Estimated by a model fitted to DFT

crystal	functional	work of interfacial separation [J/m2]
Pd3Te2(010) (Cmcm) with a W2B(211) (I4/mcm) overlayer	ML-estimated r2SCAN+rVV10	3.33
Ge(100) (Fd-3m) with a Bi2In4S9(100) (P2_1/m) overlayer	ML-estimated r2SCAN+rVV10	0.66